Calculated results with some random noise added

Q: What does approximate HSE give for the N_O-V_O complex in rhombohedral perovskite LaAlO₃?
A: The (1+/0) charge transition level below the CBM is 1.86 eV.

Task: estimate the approximate HSE result for the V_C-V_C complex in 4H-SiC.
Answer: (2+/1+) charge transition level below the CBM 1.53 eV

Q: What does approximate HSE give for the Nb_Hf-Y_Hf complex in monoclinic HfO₂?
A: The (1-/2-) charge transition level below the CBM is 1.56 eV.